Learned estimates of DFT results for known or invented materials (not calculations)

## hexagonal tungsten mononitride (10-10) with a hcp lutetium(0001) overlayer
ML-r2SCAN+rVV10 results
Φ(Lu) − Φ(WN): -1.52 eV

## Pm-3m BaMoO3(110) on P63/mmc Mg(10-10)
ML-r2SCAN+rVV10 results
Φ(BaMoO3) − Φ(Mg): -0.12 eV

## fcc copper(100) with an orthorhombic dinickel germanide (100) overlayer, fit 2
ML-r2SCAN+rVV10 results
Φ(Ni2Ge) − Φ(Cu): 0.12 eV

## tetragonal dicobalt boride (211) with a rutile ruthenium dioxide (110) overlayer
ML-r2SCAN+rVV10 results
Φ(RuO2) − Φ(Co2B): 0.43 eV

## Fm-3m TbAs(100) on Pnnm Pd2B(101)
ML-r2SCAN+rVV10 results
Φ(TbAs) − Φ(Pd2B): -1.09 eV

## hexagonal SrPd5(10-10) with a tetragonal titanium aluminide (101) overlayer
ML-r2SCAN+rVV10 results
Φ(TiAl) − Φ(SrPd5): -0.98 eV

## P42/mnm TaO2(100) on P63/mmc Ti2AlC(0001)
ML-r2SCAN+rVV10 results
Φ(TaO2) − Φ(Ti2AlC): -0.24 eV

## Cmcm YGe(001) on Pm-3m ZrRh3(111), fit 4
ML-r2SCAN+rVV10 results
Φ(YGe) − Φ(ZrRh3): -1.26 eV

## C40 niobium digermanide (0001) with a pyrite cobalt disulfide (100) overlayer
ML-r2SCAN+rVV10 results
Φ(CoS2) − Φ(NbGe2): 0.55 eV

## Pm-3m MgPd(110) on Pnma Ir3Si4(100)
ML-r2SCAN+rVV10 results
Φ(MgPd) − Φ(Ir3Si4): -0.42 eV

## cubic BaMoO3(100) with a CaCu5-type ThIr5(10-10) overlayer
ML-r2SCAN+rVV10 results
Φ(ThIr5) − Φ(BaMoO3): 1.61 eV

## tetragonal Hf3Ge2(100) with a fcc copper(111) overlayer
ML-r2SCAN+rVV10 results
Φ(Cu) − Φ(Hf3Ge2): 1.43 eV

## cubic ruthenium aluminide (111) with a monoclinic cobalt monogermanide (110) overlayer
ML-r2SCAN+rVV10 results
Φ(CoGe) − Φ(RuAl): 0.27 eV

## orthorhombic cobalt digermanide (201) with a cubic tantalum carbide (100) overlayer
ML-r2SCAN+rVV10 results
Φ(TaC) − Φ(CoGe2): -1.18 eV

## cubic niobium monoxide (100) with a 413 MAX phase AlTi4N3(0001) overlayer
ML-r2SCAN+rVV10 results
Φ(AlTi4N3) − Φ(NbO): 1.62 eV

## Im-3m Li(100) on Fm-3m Cu(111), fit 4
ML-r2SCAN+rVV10 results
Φ(Li) − Φ(Cu): -1.88 eV

## I4/mmm ZrAl3(001) on Cmmm Nb5B6(010)
ML-r2SCAN+rVV10 results
Φ(ZrAl3) − Φ(Nb5B6): 0.11 eV

## β-MoTe2(001) with a WC-type zirconium monotelluride (10-10) overlayer
ML-r2SCAN+rVV10 results
Φ(ZrTe) − Φ(MoTe2): -0.01 eV

## hexagonal titanium(0001) with a trigonal silver subfluoride (01-11) overlayer
ML-r2SCAN+rVV10 results
Φ(Ag2F) − Φ(Ti): -0.05 eV

## cubic niobium carbide (100) with a tetragonal tantalum dioxide (100) overlayer
ML-r2SCAN+rVV10 results
Φ(TaO2) − Φ(NbC): 0.92 eV

## I-4 Ni3P(100) on Pm-3m NbIr3(100)
ML-r2SCAN+rVV10 results
Φ(Ni3P) − Φ(NbIr3): -0.20 eV

## hexagonal dihafnium sulfide (0001) with a γ′-Cu3Al(100) overlayer
ML-r2SCAN+rVV10 results
Φ(Cu3Al) − Φ(Hf2S): 0.44 eV

## I4/mmm In(101) on Pmmn Ga3Ge(100), fit 4
ML-r2SCAN+rVV10 results
Φ(In) − Φ(Ga3Ge): -0.51 eV

## Cmcm SrSn(010) on Fm-3m TiN(100), fit 2
ML-r2SCAN+rVV10 results
Φ(SrSn) − Φ(TiN): -0.76 eV